Estimates, from a fitted model

For each compound: ML-estimated lattice parameter a [Angstrom]; ML-estimated atomic volume [Å³]; ML-estimated modulus of rigidity [GPa]; ML-estimated temperature of fusion [kelvin]; ML-estimated characteristic Debye temperature [K]
Pr₂HfSnO₇ (Fd3̄m, No. 227): 10.67 13.62 89 2334 464
ZrGaNi (P6₃/mmc, No. 194): 6.51 15.72 78 1541 391
Ca₂NiH₆ (Fm3̄m, No. 225): 6.154 9.66 42.3 1173 535
Zn₀.₉₈Sb₀.₀₂O (P6₃mc, No. 186): 3.256 12.10 43.6 2058 421
Ca₃Gd₂Cl₂O₅ (I4/mmm, No. 139): 4.120 16.76 43.5 2037 369
La₂MnAl₄Ge₂ (I4/mmm, No. 139): 4.419 20.6 42.4 1472 319
AlF₆RbZn (Fd3̄m, No. 227): 9.10 13.51 33.0 1141 379
Pr₄CdRh (F4̄3m, No. 216): 14.46 28.7 18.2 1005 166
Ti₀.₉Pd₀.₁ (P6/mmm, No. 191): 8.17 17.08 48.4 1577 369
CePdGe₆ (P4/mmm, No. 123): 5.078 19.74 36.2 1129 269
Rb₂As₄Pt₃O₁₄ (P4/n, No. 85): 7.76 16.04 20.5 1102 239
Nb₂CO₆ (R3m, No. 160): 7.10 12.73 47.3 1402 437
Fm-3m Mg0.2Ni0.2Sn0.02Co0.18Cu0.2Zn0.2O: 4.428 9.93 64 1579 464
P4/nmm SmMoPO: 4.030 16.61 60 1980 339
Hf₀.₉₆Pb₀.₀₄S₂ (P3̄m1, No. 164): 3.615 22.5 26.8 1776 225
Ti₄ZnSb₂ (I4/mcm, No. 140): 10.12 18.17 64 1775 345